Machine-learning estimates, not calculations

## Fm-3m NbC(100) on P-3m1 TiSe2(0001)
ML-r2SCAN+rVV10 results
separation work: 1.02 J m⁻²

## hexagonal magnesium(10-10) on a cubic TaIr3(111) substrate
ML-r2SCAN+rVV10 results
separation work: 3.09 J m⁻²

## hexagonal Hf5Ge3(0001) on a trigonal dititanium oxide (0001) substrate
ML-r2SCAN+rVV10 results
separation work: 3.93 J m⁻²

## tetragonal dicobalt boride (101) on a rhombohedral diyttrium carbide (0001) substrate
ML-r2SCAN+rVV10 results
separation work: 3.73 J m⁻²

## rhombohedral bismuth(01-12) on a rock-salt lithium iodide (110) substrate
ML-r2SCAN+rVV10 results
remark: this method failed a lab check: work of separation
separation work: 0.2 J m⁻²

## I4/mcm Hf2Ge(101) on I41/amd GdVO4(110)
ML-r2SCAN+rVV10 results
remark: this method failed a lab check: work of separation
separation work: 1.82 J m⁻²

## rutile iridium oxide (110) on a monoclinic hafnium triselenide (001) substrate
ML-r2SCAN+rVV10 results
remark: this method failed a lab check: work of separation
separation work: 0.7 J m⁻²

## tetragonal lutetium orthovanadate (100) on an orthorhombic calcium sulfate (100) substrate
ML-r2SCAN+rVV10 results
separation work: 1.23 J m⁻²